Approximate values from a learned model for real and hypothetical materials (not first-principles results).

Chromium substituting for barium in Ba1 Ca1 Sb3 Te8 Y1 (space group P-1) was studied in ML-HSE (remark: further charges may be stable), where its charge-state transition level (+1/0) referenced to the VBM equals 0.02 eV.
the KTaO<sub>3</sub>/La<sub>0.5</sub>Bi<sub>0.5</sub>In<sub>0.5</sub>Y<sub>0.5</sub>O<sub>3</sub> heterojunction (substrate: KTaO<sub>3</sub>(001)) was studied in an ML model of a dielectric-dependent hybrid+SOC (remark: this method failed a lab check), where its conduction band lineup (La<sub>0.5</sub>Bi<sub>0.5</sub>In<sub>0.5</sub>Y<sub>0.5</sub>O<sub>3</sub> measured from KTaO<sub>3</sub>) equals 1.31 eV.
a-HfO<sub>2</sub> with a Cd<sub>3</sub>Pd metal gate was studied in ML-r²SCAN (remark: a learned potential made the glass), where its unrelaxed work of adhesion equals 0.66 J m-2.
a-Tm<sub>0.9</sub>Al<sub>0.1</sub>O<sub>1.5</sub>/4H-SiC was studied in ML-r2SCAN with hybrid band edges (remark: a learned potential made the glass; this method failed a lab check; 4f levels left out), where its ΔE<sub>c</sub> (barrier for electrons) equals 0.17 eV.